A fitted model's guesses for real and hypothetical materials.

ML-r2SCAN with HSE06 band edges run on Li2TeO4 (R-3c), O vacancy (remark: further charges may be stable) finished: transition level above valence band (+1/0) = 2.0 eV
ML-HSE06 run on SrCuScSe3 (P21/m, #11), substitutional Fe on the Cu site (Fe_{Cu}) (remark: further charges may be stable) finished: transition level above valence band (+1/0) = 0.8 eV
ML-r2SCAN+rVV10 with HSE06 band edges run on PtN2Te2 (C2/m, #12), Te monovacancy (V_{Te}) (remark: further charges may be stable) finished: transition level above valence band (+1/0) = 0.4 eV
ML-HSE06 run on In3Ag3Se3S2O (Pna21), interstitial H (remark: further charges may be stable) finished: transition level above valence band (+1/0) = 1.1 eV